# Machine-learning estimates for possibly hypothetical materials (not first-principles results)

When TaZrCu$_2$Al$_2$ (Amm2) is calculated with ML-r2SCAN, the K$_0$ is 156 GPa.

We ran ML-r²SCAN+rVV10 on amorphous Si48Y35Al17 oxynitride with 34% N (remark: a learned potential made the glass) and found that its per-atom formation energy is -2.66 eV atom⁻¹.

When MgRu$_4$ZnGa$_2$ (P4/mmm) is calculated with ML-r2SCAN, the plasma frequency is 5.72 eV.

When NiMn on amorphous Al2O3 is calculated with ML-r2SCAN (remark: a learned potential made the glass), the unrelaxed work of adhesion is 1.52 J/m^2.

When La$_3$CuS$_5$ (P6$_3$/mcm) is calculated with ML-r²SCAN+rVV10, the formation energy is -2.12 eV atom⁻¹.

When RbKCoCl$_4$ (P2$_1$/m) is calculated with ML-r²SCAN+U+rVV10, the hole eff. mass is 8.4 m0.

When a-La$_{0.57}$Si$_{0.43}$O$_{0.93}$N$_{0.52}$ is calculated with ML-r2SCAN (remark: a learned potential made the glass), the ΔE$_{form}$ is -2.66 eV atom⁻¹.

We ran ML-r2SCAN on Cs$_2$W$_5$O$_{16}$ (C2/c) and found that its hole eff. mass is 4.6 m0.